lanthanum scandate/SrSnₓTi₁₋ₓO₃ (x = 0.75) on a (001) SrSnO₃ substrate by an ML model of a dielectric-dependent hybrid + spin-orbit coupling (remark: this method failed a lab check) → conduction band offset ΔEc (positive if lower in LaScO₃) -1.43 eV
K₂Sr₃O₆(O₂) (Cmcm, no. 63) by ML-HSE06 → total (electronic + ionic) dielectric constant 9.8
ZnNiPd2F12 (I4122), (112) surface, from the bulk band edges by ML-HSE06 → ionization potential (IP) 10.74 eV
rubidium neptunium oxide (Rb₄NpO₅) (I4/m, no. 87) by ML-r2SCAN and HSE06 → ε∞ 3.10